Estimated by a model fitted to DFT

compound & method & remark & result \\
\hline
Mo-terminated A15-type Mo$_3$Si (110) covered by Ni (111) & ML-r²SCAN+rVV10 & this method has passed no lab check, and failed one on pairs that react & interface separation energy 4.5 J/m² \\
BaMg$_2$Bi$_2$ (10-11) [P-3m1] deposited on K$_3$Sb (10-11) [P6$_3$/mmc] & ML-r²SCAN+rVV10 & - & work of separation per unit area 0.5 J/m² \\
DyH$_2$ (110) [Fm-3m] deposited on ZrSiS (001) [P4/nmm] & ML-r²SCAN+rVV10 & - & work of separation per unit area 1.2 J/m² \\
YAg (111) [Pm-3m] deposited on SrSb$_2$O$_6$ (11-20) [P-31m] & ML-r²SCAN+rVV10 & this method failed a lab check: work of separation & work of separation per unit area 4.1 J/m² \\